# A fitted model's guesses for known or invented materials (not first-principles results)

InCu2Sn4Au4 (Fm-3m); ML-r2SCAN; D(EF) with spin-orbit interaction 0.336 per eV per atom